Machine-learning estimates, not calculations

| crystal | theory | work of separation [J/m²] |
|---|---|---|
| film of ScGe(111) (Cmcm) on La(111) (Fm-3m) | ML-r²SCAN+rVV10 | 1.98 |